Values estimated by a neural network for real and hypothetical materials (not calculations)

Calculations on bilayer VF4 with ML-r2SCAN+rVV10 (remark: this method failed a lab check) yield a reversible work of separation per unit interface area of 0.268 J/m2.
With an ML model of a learned potential, we obtain for amorphous Mo58Si29Sr13 oxynitride with 40% N a mass density of 4.51 g/cm³.
Calculations on Y3Si5 on GaN(10-10) with ML-r2SCAN yield an interfacial energy of 0.33 J/m2.
With an ML model of a learned potential, we obtain for amorphous Si0.66Sc0.34O1.83 a mass density of 2.63 g/cm³.
With ML-HSE06, we obtain for AlBiS2 [C2/c] an estimated Eg of 0.00 eV.
With ML-r2SCAN, we obtain for a dilute solid solution of aluminum in molybdenum [Im-3m] an impurity solution energy relative to its pure element of -0.65 eV.
Calculations on interstitial O in Al2Si4O11 [P-1] with ML-r2SCAN+rVV10 with HSE06 band edges (remark: further charges may be stable) yield an acceptor ionization energy (−1/0) of 2.22 eV.
Calculations on amorphous W0.59La0.27Al0.14OxNy (N/(N+O) = 0.59) with ML-r2SCAN+rVV10 (remark: a learned potential made the glass) yield a formation energy per atom of -1.80 eV per atom.
Calculations on PdGa5/InAlAs2 (001) with ML-r2SCAN yield an interfacial energy of 0.41 J/m2.
With ML-r2SCAN with hybrid band edges, we obtain for the a-SiZnO3/InGaAs2 interface (remark: a learned potential made the glass; this method failed a lab check) a conduction-band offset ΔEc (barrier for electrons) of 2.39 eV.
Calculations on MgAlGaS4 [P-1] with ML-evGW0 yield an estimated Eg of 4.51 eV.
Calculations on TiIr3/O-terminated diamond (001) with ML-r2SCAN yield an interfacial energy of -2.10 J/m2.
Calculations on the In0.0625Ga0.9375As0.5P0.5–GaAs0.875P0.125 heterointerface on a (110) GaAs substrate with ML-HSE06 with spin–orbit coupling (remark: this method failed a lab check) yield a valence-band edge of In0.0625Ga0.9375As0.5P0.5 above that of GaAs0.875P0.125 of -0.13 eV.
Calculations on 1L-BiOBr in contact with Ta (111) with ML-r2SCAN+rVV10 yield an unrelaxed separation energy per unit area of 0.83 J/m2.
Calculations on a cubic TmAu (110) contact to rhombohedral Sr3P2O8 (0001) with ML-r2SCAN+rVV10 with HSE06 band edges (remark: this method failed a lab check; 4f levels left out) yield an electron Schottky barrier of 1.94 eV.
Calculations on the Zn (0001)/AlF3 (11−20) interface with ML-r2SCAN+rVV10 with HSE06 band edges yield an electron Schottky barrier of 1.31 eV.
With ML-r2SCAN, we obtain for MgBaN2H4F2 [P2_1] an ε_elec from r2SCAN of 2.54.
Calculations on VAl3Mg2S8 [R-3m] with ML-r2SCAN yield a conduction-band effective mass of 3.9 m0.
Calculations on trigonal Sm2O2S (0001) grown on chalcopyrite MgGeP2 (110) with ML-r2SCAN+rVV10 (remark: this method failed a lab check) yield a work of separation (WoS) of 0.86 J/m2.
Calculations on AuMg3 [P6_3cm] with ML-r2SCAN yield an electrical resistivity at 300 K of 10.6 μΩ-cm.
With ML-DD-RSH-CAM with spin-orbit coupling, we obtain for ZnSc3InB4TiO15 [P1] an estimated Eg of 6.34 eV.
With ML-HSE06, we obtain for VBaOF4(010) [Fdd2] (from the bulk band edges) a valence band maximum below the vacuum level of 7.03 eV.
With ML-r2SCAN+rVV10 with HSE06 band edges, we obtain for the tetragonal Ca2ZnN2 (001)/cubic BaZrO3 (110) heterointerface a valence-band edge of Ca2ZnN2 above that of BaZrO3 of 3.16 eV.
With ML-r2SCAN+rVV10, we obtain for NaNH3I [P2_1/m] a hole effective mass mp* of 2.24 m0.